ML estimates for real and hypothetical materials:

ML-r2SCAN+rVV10 with HSE06 band edges run on lanthanum oxide (0001) [P3̄m1]/copper indium oxide (011̄2) [R3̄m] interface finished: valence offset (film less substrate) = -1.45 eV
ML-r2SCAN+rVV10 with HSE06 band edges run on hafnium disulfide (0001) [P3̄m1]/hafnium oxide (110) [Pca2₁] interface finished: valence offset (film less substrate) = 0.04 eV
ML-r2SCAN+rVV10 with HSE06 band edges run on Fm-3m K2O(111) on F-43m AlAs(100) finished: valence offset (film less substrate) = 0.24 eV
ML-r2SCAN+rVV10 with HSE06 band edges run on R-3m YOF(0001) on F-43m AlAs(100) finished: valence offset (film less substrate) = -3.70 eV
ML-r2SCAN+rVV10 with HSE06 band edges run on C2/m As2Te3(100) on P-3m1 BaMg2Bi2(0001) finished: valence offset (film less substrate) = -1.02 eV
ML-r2SCAN+rVV10 with HSE06 band edges run on boron phosphide (111)B [F4̄3m]/LuNiSb(110) [F4̄3m] interface finished: valence offset (film less substrate) = -0.58 eV
ML-r2SCAN+rVV10 with HSE06 band edges run on lithium hydride (100) [Fm3̄m]/barium hydride chloride (001) [P4/nmm] interface finished: valence offset (film less substrate) = 1.24 eV
ML-r2SCAN+rVV10 with HSE06 band edges run on sodium selenide (111) [Fm3̄m]/calcium stannate (0001) [R3̄] interface finished: valence offset (film less substrate) = 2.01 eV
ML-r2SCAN+rVV10 with HSE06 band edges run on AlGaAs₂(100) [P4̄m2] [zincblende (110)]/lanthanum phosphide (100) [Fm3̄m] interface finished: valence offset (film less substrate) = -0.26 eV
ML-r2SCAN+rVV10 with HSE06 band edges run on aluminum phosphide (110) [F4̄3m]/cadmium silicon arsenide (101) [I4̄2d] interface finished: valence offset (film less substrate) = -0.90 eV
ML-r2SCAN+rVV10 with HSE06 band edges run on zinc sulfide (110) [F4̄3m]/thulium nitride (100) [Fm3̄m] interface (remark: 4f levels left out) finished: valence offset (film less substrate) = -1.09 eV
ML-r2SCAN+rVV10 with HSE06 band edges run on KNdTe₂(0001) [R3̄m]/zinc selenide (111)A [F4̄3m] interface (remark: 4f levels left out) finished: valence offset (film less substrate) = 1.49 eV
ML-r2SCAN+rVV10 with HSE06 band edges run on hafnium silicate (110) [I4₁/amd]/barium nickelate (112̄0) [P6₃/mmc] interface finished: valence offset (film less substrate) = -0.34 eV
ML-r2SCAN+rVV10 with HSE06 band edges run on silicon(110) [Fd3̄m]/Sr₂Sn(100) [Pnma] interface finished: valence offset (film less substrate) = -0.32 eV
ML-r2SCAN+rVV10 with HSE06 band edges run on indium(III) selenide (101̄0) [P6₁]/SrMg₂Sb₂(0001) [P3̄m1] interface finished: valence offset (film less substrate) = -1.14 eV
ML-r2SCAN+rVV10 with HSE06 band edges run on aluminum phosphide (111)B [F4̄3m]/tellurium(101̄0) [P3₁21] interface finished: valence offset (film less substrate) = -1.18 eV
ML-r2SCAN+rVV10 with HSE06 band edges run on F-43m InP(110) on Fd-3m Au(110) finished: valence offset (film less substrate) = -0.14 eV
ML-r2SCAN+rVV10 with HSE06 band edges run on Pnna BiTaO4(010) on Fd-3m Ge(110), fit 2 finished: valence offset (film less substrate) = -2.99 eV
ML-r2SCAN+rVV10 with HSE06 band edges run on vanadium pentoxide (001) [P2₁/m]/sodium telluride (111) [Fm3̄m] interface finished: valence offset (film less substrate) = -2.38 eV
ML-r2SCAN+rVV10 with HSE06 band edges run on aluminum antimonide (110) [F4̄3m]/scandium oxide (100) [Ia3̄] interface finished: valence offset (film less substrate) = 3.49 eV
ML-r2SCAN+rVV10 with HSE06 band edges run on Pnma SrV2O6(100) on Cmcm Sr2Ta2O7(010) finished: valence offset (film less substrate) = -2.73 eV
ML-r2SCAN+rVV10 with HSE06 band edges run on Sm₂O₂Te(101) [I4/mmm]/aluminum antimonide (111)B [F4̄3m] interface (remark: 4f levels left out) finished: valence offset (film less substrate) = -0.88 eV
ML-r2SCAN+rVV10 with HSE06 band edges run on SrGd₂O₄(001) [Pnma]/zinc hexafluorostannate (011̄2) [R3̄] interface (remark: 4f levels left out) finished: valence offset (film less substrate) = 3.50 eV
ML-r2SCAN+rVV10 with HSE06 band edges run on magnesium telluride (112̄0) [P6₃mc]/germanium(111) [Fd3̄m] interface finished: valence offset (film less substrate) = -1.71 eV
ML-r2SCAN+rVV10 with HSE06 band edges run on P63mc BeO(10-10) on Cc Ga2Se3(010) finished: valence offset (film less substrate) = -3.32 eV
ML-r2SCAN+rVV10 with HSE06 band edges run on In₄Sn₃O₁₂(001) [P1̄]/barium titanate (100) [P4mm] interface finished: valence offset (film less substrate) = -0.66 eV
ML-r2SCAN+rVV10 with HSE06 band edges run on lead fluoride (111) [Fm3̄m]/zinc oxide (112̄0) [P6₃mc] interface finished: valence offset (film less substrate) = -0.71 eV
ML-r2SCAN+rVV10 with HSE06 band edges run on calcium stannate (100) [Pnma]/lanthanum indate (100) [Pnma] interface finished: valence offset (film less substrate) = -0.71 eV
ML-r2SCAN+rVV10 with HSE06 band edges run on K₂MgH₄(001) [I4/mmm]/hafnium disulfide (0001) [P3̄m1] interface, fit 2 finished: valence offset (film less substrate) = 1.09 eV
ML-r2SCAN+rVV10 with HSE06 band edges run on I-42d AgInTe2(001) on P21/m HfS3(001) finished: valence offset (film less substrate) = 0.81 eV
ML-r2SCAN+rVV10 with HSE06 band edges run on Pnma GeS(001) on P42/nmc TiO2(100) finished: valence offset (film less substrate) = 2.74 eV
ML-r2SCAN+rVV10 with HSE06 band edges run on zinc oxide (112̄0) [P6₃mc]/bismuth triiodide (011̄2) [R3̄] interface finished: valence offset (film less substrate) = -0.66 eV